Machine-learning estimates, not calculations

TmIn3(110)/BeO(11-20) stack
functional: estimated r²SCAN+rVV10
remark: this method failed a lab check: work of separation
separation work: 0.77 J m-2